Machine-learning estimates, not calculations

rhombohedral SrZrN2(10-14) grown on scheelite-type CaWO4(112); ML-estimated r2SCAN+rVV10; work of interfacial separation: 1.01 J m⁻²
I41/amd WB(001) on P63/mmc Os(0001); ML-estimated r2SCAN+rVV10; work of interfacial separation: 5.31 J m⁻²